Typical value at room temperature, ML-estimated Poisson ratio of Co4Rh3: 0.22